Surrogate-model predictions

At the estimated r2SCAN+rVV10 level, Y₂C₃(110) on a CaBr₂(010) substrate (remark: this method failed a lab check: work of separation) shows a work of separation (WoS) of 0.73 J/m^2.
At the estimated r2SCAN+rVV10 level, NiSb₂(010) on a HoS(100) substrate shows a work of separation (WoS) of 1.17 J/m^2.
According to estimated r2SCAN+rVV10, Pm-3m YMg(111) on Pm-3n V3Si(110) has a work of separation (WoS) of 2.98 J/m^2.
According to estimated r2SCAN+rVV10, Ti₃Al(0001) on a BaZrO₃(100) substrate (remark: this method failed a lab check: work of separation) has a work of separation (WoS) of 1.95 J/m^2.